Estimates, from a fitted model

For each compound: ML-estimated melting point [K]; ML-estimated coefficient of thermal conductivity [W/mK]; ML-estimated modulus of rigidity [GPa]; ML-estimated average atomic volume [Å³ per atom]
Pt₃Se (Cmcm, orthorhombic), 1260 9.4 41.6 16.4
Ho(RhAg)₂, 1532 50 45.4 17.5
EuCdSnSe₄, 1160 0.91 16.3 29
Dy2Sr, 1188 7.0 13.3 39
Fe₂Ge, 1242 9.1 50 12.3
Rb₂FeP₂O₇, 1126 1.88 22.8 15.6
Cs₃LaF₆, 1155 0.89 10.2 25
CrCu₃Br₆Cl₃, 579 1.11 8.6 25
K0.8Cs0.2Cl, 978 2.39 8.8 33
Y₂Al₁₇, 1170 39.0 42.1 18.1
Cs₂LaCl₅, 1018 0.69 8.5 35
Cl₂Xe, 297 1.47 4.43 35
Rb₃MnAu₃S₈, 908 0.82 10.0 26
Ca₂Sn₆Bi₃S₆Cl₁₃, 696 0.52 12.4 27
MgEr₄Pb, 1449 2.37 29.2 28
Zr₂Pt, 1876 9.3 34.0 20